Surrogate-model predictions

At the ML-predicted r2SCAN+rVV10 level, the BaF$_2$(110)/LiCl(100) interface shows an interface separation energy of 0.52 J m⁻².

At the ML-predicted r2SCAN+rVV10 level, the cubic La(111)/Al$_6$Ge$_5$(11$\bar{2}$0) interface (remark: this method failed a lab check: work of separation) shows an interface separation energy of 2.64 J m⁻².

According to ML-predicted r2SCAN+rVV10, Fm-3m ThN(100) on Im-3m Li(110) has an interface separation energy of 1.3 J m⁻².

According to ML-predicted r2SCAN+rVV10, the TlBr(110)/GdScO$_3$(001) interface has an interface separation energy of 0.96 J m⁻².